Estimates, from a fitted model

ML-estimated energy gap [eV]:
RbSn0.8Ge0.2Cl3, 3.15
Li2S0.99O0.01, 4.33
TaNdLaNaO6, 4.40
MgLi2O2, 7.23
KBiO3, 2.38
SnAlB0.92Bi0.08O4, 3.37
InNaO4Sn, 3.66
KGeSb0.95As0.05S5, 2.30
TaBa2O3N, 2.05
AgNi2K2CsF8, 4.43
LaAs0.08P0.92O4, 7.60
Na3ZnIn5O10, 3.28
N3SbSe3 [#198], 2.11
ZnSr2Se3 [#62], 2.78
Ga1.03Fe0.97O3, 2.28
MnH10C3SBr2O2, 3.60